ML estimates for materials that may not exist:

NaGaSe2 [I-42d], neutral Ga vacancy, Ga-rich / ML-r²SCAN+rVV10 / defect formation energy 4.06 eV